Neural-network predictions (not first-principles results):

- amorphous Lu$_{0.43}$Ca$_{0.38}$Bi$_{0.11}$Ta$_{0.08}$O$_{x}$: ML-r2SCAN+rVV10 (remark: a learned potential made the glass) ΔE$_{f}$ -3.21 eV per atom